Surrogate-model predictions

Formula & Method & Remark & Interface separation energy [J/m^2] \\
\hline
cubic ZnS (110) covered by YOF (0001) & estimated r²SCAN+rVV10 & - & 0.28 \\
Ba$_{3}$SnO (110) covered by Pt$_{3}$Ge (112) & estimated r²SCAN+rVV10 & - & 2.52 \\
NdTe (100) covered by Nb$_{4}$N$_{5}$ (001) & estimated r²SCAN+rVV10 & - & 1.46 \\
TmAu (110) covered by V$_{3}$Ge (110) & estimated r²SCAN+rVV10 & - & 3.37 \\
Pd$_{3}$Sn (110) covered by tetragonal YSi$_{2}$ (101) & estimated r²SCAN+rVV10 & - & 3.23 \\
RuSi (100) covered by ScNi$_{2}$ (100) & estimated r²SCAN+rVV10 & this method failed a lab check: work of separation & 4.7 \\
Zr$_{2}$InN (0001) covered by Hf (10$\bar{1}$0) & estimated r²SCAN+rVV10 & - & 3.6 \\
CaIn$_{2}$P$_{2}$ (0001) covered by AgBr (111) & estimated r²SCAN+rVV10 & - & 0.96 \\